* YSc(BO3)2 (R-3): ML-DFT (r2SCAN) polaronic binding energy of a hole 356 meV
* MoCo3Rh12 (P4/mmm): ML-DFT (r2SCAN) λ × ρ_0 8.8 ×10⁻¹⁶ Ω m²
* N13H18O3 (P21/m): ML-r2SCAN+rVV10 shifted to the HSE06 gap theoretical maximum power conversion efficiency of a 0.5 μm thick solar cell from direct absorption 2.0 %
* Rb4BaBr6 (P31): ML-r2SCAN+rVV10 electron effective mass along the c axis 0.40 m₀
* FrK2Au3Se2 (R-3m): ML-r2SCAN+rVV10 m_e* (∥ ab) 0.31 m₀
* ZrSn(AsO4)2 (C2/m): ML-r2SCAN shifted to the HSE06 gap theoretical maximum power conversion efficiency of a 0.5 μm thick solar cell from direct absorption 0.0 %
* Im-3m Na(100) on I4/mmm MoSi2(110): ML-r2SCAN+rVV10 ΔΦ (Na relative to MoSi2) -1.56 eV
* Ho3Zn23Co2 (P3): ML-DFT (r2SCAN) 450 nm reflectance 61.6 %
* KPr(SO4)2 (C2): ML-r2SCAN shifted to the HSE06 gap (remark: 4f levels left out) predicted absorption onset relative to the band gap 0.099 eV
* LaF3 (P63/mmc), absolute temperature 300 K: ML-DFT (r2SCAN) median mean free path of heat carriers 6.4 nm
* Ir2CoGa (I4/mmm): ML-DFT (r2SCAN) DOS(E_F) (with SOC) 0.530 per eV per atom
* CrFePdGe (F-43m): ML-DFT (r2SCAN) imaginary part of the interband dielectric function at 2 eV 19.8
* Rb7Ho3Er3IrS14 (R-3): ML-r2SCAN+rVV10 ΔE_f with SOC -1.92 eV per atom
* Ru(0001)/Ga-terminated Ti2GaC(0001) (211 MAX structure) interface: ML-r2SCAN+rVV10 equilibrium interface separation d_eq 2.07 angstrom
* MgMn3Se4 (P-4m2), lithium incorporated on the magnesium sublattice (LiMg), growth conditions giving the lowest defect formation energy: ML-r2SCAN+rVV10 with HSE06 band edges (remark: further charges may be stable) formation energy in the 0 charge state with the Fermi level at the valence band maximum 0.96 eV
* Sc6SbS5 (C2/m): ML-DFT (r2SCAN) fraction of incident sunlight absorbed by an opaque specimen 45.5 %
* InTa4Se8 (F-43m): ML-DFT (r2SCAN) atomization energy per atom 5.04 eV per atom
* LaBi(PO4)2 (I-4m2): ML-DFT (r2SCAN) highest thickness-shear piezoelectric coupling K² 10.9 %
* Sc4SiNi8SnP3C3 (Pm): ML-DFT (r2SCAN) reflectivity at the dip 43.8 %
* Na8N2Te (I41md): ML-r2SCAN shifted to the HSE06 gap refractive index at a wavelength of 589 nm 2.47
* Ta2Mn4Mo (P-1): ML-DFT (r2SCAN) ΔE_f with SOC 0.00 eV per atom
* Eu2O3 (P31c): ML-DFT (r2SCAN) piezoelectric coefficient d_33 maximized over crystal orientation 3.9 pC/N
* glassy W0.29Ni0.28Co0.27Nb0.16: ML-DFT (r2SCAN) (remark: a learned potential made the glass) average distance between bonded atoms 2.675 angstrom
* Ba8LaGa7SbPt (F-43m): ML-DFT (r2SCAN) largest piezoelectric shear constant d 10.4 pC/N
* Ni4Be3Si3O12S (P-43n), absolute temperature 300 K: ML-DFT (r2SCAN) Wigner coherence term as a percentage of total κ_L 4.5
* Na8SnN4 (Fd-3m): ML-DFT (r2SCAN) vibrational free energy F_vib at T = 200 K 29.7 meV/atom
* Hf2Ti (Cmcm): ML-DFT (r2SCAN) elastic stiffness constant C44 53.2 GPa
* Pd2Te3 (R-3c): ML-DFT (r2SCAN) r.m.s. Fermi speed 5.25 ×10⁵ m/s
* Ba3Ag4P4 (P-31m): ML-DFT (r2SCAN) 550 nm reflectance 34.8 %
* Mn4ZnGe2O8 (Ama2): ML-r2SCAN+U predicted slope of E_g versus the natural logarithm of volume 0.20 eV
* YSeCl (Pnma): ML-r2SCAN+rVV10 and r2SCAN sum of infrared (IR) band intensities 832 km/mol
* YCr3Ni4Pt2Au (P63mc): ML-DFT (r2SCAN) negative ratio of transverse to axial strain 0.310